Estimates from a network trained on simulations for known or invented materials (not simulated directly)

ML-DFT-r2SCAN run on C impurity in Pd at T = 750 K finished: free energy of segregation to grain boundaries = -0.22 eV